Estimated by a model fitted to DFT

film of LaRh(010) (Cmcm) on LiI(100) (Fm$\bar{3}$m)
functional: ML-r2SCAN+rVV10
remark: this method failed a lab check: work of separation
work of separation per unit area: 0.43 J/m²

film of NiAs(10$\bar{1}$0) (P6$_{3}$/mmc) on ScSi(001) (Cmcm)
functional: ML-r2SCAN+rVV10
work of separation per unit area: 1.95 J/m²

film of Ni$_{3}$Si(111) (Pm$\bar{3}$m) on PbS(111) (Fm$\bar{3}$m)
functional: ML-r2SCAN+rVV10
remark: this method failed a lab check: work of separation
work of separation per unit area: 0.94 J/m²

film of SiO$_{2}$(001) (P4$_{1}$2$_{1}$2) on BiVO$_{4}$(010) (C2/c)
functional: ML-r2SCAN+rVV10
work of separation per unit area: 2.25 J/m²

film of YIr$_{2}$(100) (Fd$\bar{3}$m) on La$_{4}$Ti$_{3}$O$_{12}$(10$\bar{1}$4) (R$\bar{3}$)
functional: ML-r2SCAN+rVV10
remark: this method failed a lab check: work of separation
work of separation per unit area: 1.75 J/m²

P-3m1 MgCl2(0001) on R-3 BaSnF6(11-20)
functional: ML-r2SCAN+rVV10
work of separation per unit area: 0.19 J/m²

film of TaSe$_{3}$(001) (P2$_{1}$/m) on MgWO$_{4}$(110) (P2/c)
functional: ML-r2SCAN+rVV10
remark: this method failed a lab check: work of separation
work of separation per unit area: 0.38 J/m²

film of Nb$_{2}$C(100) (Pnma) on SrCO$_{3}$(001) (Pnma)
functional: ML-r2SCAN+rVV10
remark: this method failed a lab check: work of separation
work of separation per unit area: 1.92 J/m²

film of Ba$_{2}$ZnN$_{2}$(110) (I4/mmm) on Ba$_{2}$ZnSb$_{2}$(110) (Ibam)
functional: ML-r2SCAN+rVV10
work of separation per unit area: 0.55 J/m²

F-43m GaP(110) on F-43m AgI(100)
functional: ML-r2SCAN+rVV10
work of separation per unit area: 0.42 J/m²

film of Ag$_{2}$SiS$_{3}$(001) (P2$_{1}$/c) on ZnSnSb$_{2}$(100) (I$\bar{4}$2d)
functional: ML-r2SCAN+rVV10
work of separation per unit area: 0.49 J/m²

film of W(100) (Im$\bar{3}$m) on TiTc(100) (Pm$\bar{3}$m)
functional: ML-r2SCAN+rVV10
work of separation per unit area: 9.04 J/m²

Pm-3m NiAl(110) on P4/mbm Nb3B2(100)
functional: ML-r2SCAN+rVV10
work of separation per unit area: 4.11 J/m²

film of NiMnSb(100) (F$\bar{4}$3m) on MgAg(100) (Pm$\bar{3}$m)
functional: ML-r2SCAN+rVV10
work of separation per unit area: 2.37 J/m²

film of Ta$_{2}$Ni(110) (I4/mcm) on KLaO$_{2}$(0001) (R$\bar{3}$m)
functional: ML-r2SCAN+rVV10
remark: this method failed a lab check: work of separation
work of separation per unit area: 0.59 J/m²

film of NbAu$_{2}$(10$\bar{1}$1) (P6/mmm) on NbIr(100) (P4/mmm)
functional: ML-r2SCAN+rVV10
work of separation per unit area: 3.95 J/m²

film of Sn(110) (I4$_{1}$/amd) on Ba$_{3}$P$_{14}$(010) (P2$_{1}$/c)
functional: ML-r2SCAN+rVV10
remark: this method failed a lab check: work of separation
work of separation per unit area: 0.58 J/m²

Cmmm Ta5B6(010) on Pnnm Pd2B(010)
functional: ML-r2SCAN+rVV10
work of separation per unit area: 3.19 J/m²

film of NbP(001) (I4$_{1}$md) on CdCl$_{2}$(0001) (R$\bar{3}$m)
functional: ML-r2SCAN+rVV10
remark: this method failed a lab check: work of separation
work of separation per unit area: 1.65 J/m²

film of NiGe(001) (Pnma) on ZrTe(11$\bar{2}$0) (P$\bar{6}$m2)
functional: ML-r2SCAN+rVV10
work of separation per unit area: 1.84 J/m²

P6/mmm YbSi2(10-11) on C2/c Pd5B2(201)
functional: ML-r2SCAN+rVV10
work of separation per unit area: 2.75 J/m²

film of Ag(100) (Fm$\bar{3}$m) on NiS(10$\bar{1}$1) (R3m)
functional: ML-r2SCAN+rVV10
work of separation per unit area: 1.49 J/m²

film of FePt(101) (P4/mmm) on TaN(100) (Fm$\bar{3}$m)
functional: ML-r2SCAN+rVV10
work of separation per unit area: 3.2 J/m²

film of CrO$_{2}$(100) (P4$_{2}$/mnm) on NaCl(100) (Fm$\bar{3}$m)
functional: ML-r2SCAN+rVV10
remark: this method failed a lab check: work of separation
work of separation per unit area: 0.48 J/m²